Neither calculated nor measured, every value below is a machine-learned model's estimate of what the named method would find. Some random noise has been added.

According to surrogate HSE06, the cumulative binding energy for the vacancy-dopant cluster B2Bi2V in elemental silicon (Si) (remark: all defects neutral) equals 5.3 eV.
Next is a Pt interstitial complexed with a S interstitial (Pt_i–S_i) in ZnO (zinc oxide), where surrogate HSE06 puts the E_bind (isolated defects minus complex) for neutral pair from neutral constituents at about 2.76 eV.
If surrogate HSE06 is used for interstitial Nb next to interstitial Ni in HfSiO4 (I41/amd), the resulting binding energy (positive if they attract) (between neutral defects) is 1.1 eV.
Applied to Be on C's site next to Br on C's site in C (Fd-3m), surrogate HSE06 gives the pair binding energy for neutral pair from neutral constituents (positive if bound) as 8.6 eV.
[surrogate r²SCAN] The bulk-to-interface transfer energy (dopant energy at the best interface site minus that in the semiconductor) for the Ru_i defect at the Ge(111) face beneath a layer of Yb (remark: an idealized interface) is -2.10 eV.
Entry for In(101) bonded to ScB₂(101̄1) with an amount of Zr equivalent to 1.22 ML in between (remark: this method has passed no lab check, and failed one on pairs that react): surrogate r2SCAN+rVV10 work of separation after relaxation = 2.8 J/m².
For BaO-terminated BaSnO₃(001) covered first with 6.9 atoms of S per square nanometre and then with Ir(111) (remark: not checked against measurements), the work of separation after relaxation at the surrogate r²SCAN level of theory is 0.15 J/m².
Turning to a pair made of a W interstitial and a Fe interstitial in cubic yttrium oxide, the surrogate HSE06 complex binding energy (neutral pair from neutral constituents, > 0 is attractive) amounts to 1.8 eV.
Next is the W(110)/C-terminated W₂C(110) stack with 7.5e14 atoms/cm² of S between the layers (remark: this method has passed no lab check, and failed one on pairs that react), where surrogate r2SCAN+rVV10 puts the relaxed work of separation at 1.11 J/m².
The entry for substitutional Sb at the ScSi (CrB type)/Ge(110) interface (remark: an idealized interface) records the surrogate r²SCAN interface segregation energy as about -1.19 eV.
